# Estimates from a network trained on simulations for possibly hypothetical materials (not simulated directly)

According to ML-HSE06, Zn3InAlN4 [I-4m2] has a predicted electronic band gap of 1.3 eV. At the ML-r2SCAN level, the (103) tetragonal MgAl4GeAs6 surface [P-42_1m, #113] shows a valence band maximum below the vacuum level of 5.4 eV. According to ML-HSE06, orthorhombic LuSb3O6 [Pbca, #61] has a predicted electronic band gap of 3.3 eV. At the ML-r2SCAN and r2SCAN+rVV10 level, trigonal ordered MgTe0.5S0.5 [P3m1, #156] shows a high-frequency dielectric constant of 4.5. According to ML-r2SCAN, a neutral O vacancy defect (Va_O) in orthorhombic YVO3 [Pbcm, #57] (O-rich) has a defect formation energy of 6.1 eV. At the ML-r2SCAN+rVV10 level, trigonal ordered MgBr0.5Cl1.5 [P-3m1, #164] shows a CBM effective mass of 0.4 m₀. According to ML-r2SCAN, quasi-harmonic to first order, trigonal Li3Pd2Fe4 [P-3m1, #164] has an αV/3 at room temperature (r2SCAN) of 19 ppm/K. At the ML-r2SCAN+rVV10 level, the (111) orthorhombic BaCaPtSi3 surface [Fmmm, #69] shows a surface energy γ of 0.9 J/m^2. According to ML-r2SCAN, the Tb/ZnO (0001) contact has an interface energy per unit area of -7.1 J/m^2. According to ML-r2SCAN+rVV10, the hexagonal BN (0001)/ScGe (111) interface (remark: this method failed a lab check) has a separation work of 0.4 J/m^2. According to ML-r2SCAN with hybrid band edges, a film of a-Hf0.6Pr0.4O1.8 on GaN (remark: a learned potential made the glass; this method failed a lab check; 4f levels left out) has a conduction band discontinuity (Hf0.6Pr0.4O1.8 relative to GaN) of 1.8 eV. According to ML-r2SCAN+rVV10, K2O2 [Immm] has a predicted electronic band gap of 2.5 eV. According to ML-r2SCAN, a dilute Sc solute in Ti [P6/mmm] has a solution energy E_sol (elemental solute reference) of 0.4 eV. At the ML-r2SCAN+rVV10 level, a-Ti16.7Ta12.9Al1.9O68.5 (remark: a learned potential made the glass) shows a Young's modulus E of 104 GPa. According to ML-r2SCAN+rVV10, the single-layer MoTe2/Nb2CS2 interface has an unrelaxed work of separation W_sep of 0.4 J/m^2. According to ML-r2SCAN with HSE06 band edges, a Sr substitutional on O (Sr_O) in maricite-type AgMgVO4 (remark: further charges may be stable) has a (0/-1) level relative to the valence band maximum of 2.8 eV.